Estimates, from a fitted model

The ML-estimated volume per atom of Na4Be3F10 is 11.66 Å³ at ambient temperature.